Estimated by a model fitted to DFT

{"formula": "monoclinic hafnium oxide", "case": "S_O–Niᵢ", "xc": "ML-estimated DFT-HSE06", "binding energy Eb (positive if bound) for neutral defects [eV]": 0.65}
{"formula": "wurtzite GaN", "sg": "P63mc", "case": "Br on N's site next to interstitial Be", "xc": "ML-DFT-HSE06", "binding energy Eb (positive if bound) for Br_N⁰ + Beᵢ²⁺ ⇌ (Br_N-Beᵢ)²⁺ [eV]": 0.27}
{"formula": "IGZO", "sg": "P2/m, No. 10", "case": "Coᵢ–Crᵢ, ordered arrangement of the alloy atoms", "xc": "surrogate DFT-HSE06", "binding energy Eb (positive if bound) for Fermi level at the conduction band minimum [eV]": 0.5}
{"formula": "4H-silicon carbide", "case": "B at the C position neighboring the vanadium interstitial", "xc": "ML-predicted DFT-HSE06", "binding energy Eb (positive if bound) for Fermi level in the middle of the gap [eV]": 1.69}